Machine-learning estimates, not calculations

When Y on Si's site next to interstitial Mn in 4H-SiC (space group P63mc) is calculated with surrogate HSE06 (remark: shallow levels aren't counted), the thermodynamic charge transition level (0/-1) from the valence band is 2.63 eV.
When a N_i interstitial beside an extra, interstitial Li atom in monoclinic HfO2 is calculated with ML-estimated HSE06, the complex binding energy for total charge 0 is 0.64 eV.
When the Sn-on-Zr substitution with Si occupying one Zr site as its nearest neighbour in monoclinic ZrO2 is calculated with ML-estimated HSE06, the charge-conserving binding energy for Si_Zr(+1) + Sn_Zr(0) → Si_Zr–Sn_Zr(+1) is 0.31 eV.
We ran ML-predicted HSE06 on a Nb atom occupying an Al site paired with P substituting for N in wurtzite AlN and found that its pair binding energy for a Fermi level at the valence band's top is -1.07 eV.
When a single Zr atom replacing Al and the Y-on-Al substitution on neighbouring sites in α-Al2O3 (space group R-3c) is calculated with ML-predicted HSE06 (remark: shallow levels aren't counted), the ε(+2/+1) referenced to the valence band edge is 0.13 eV.
When a nearest-neighbor pair of a hafnium interstitial and a Mg_Hf substitution in HfZrO4 (space group Pc) (an ordered alloy) is calculated with ML-predicted HSE06 (remark: shallow levels aren't counted), the (+2/0) level measured from the valence band maximum is 4.33 eV.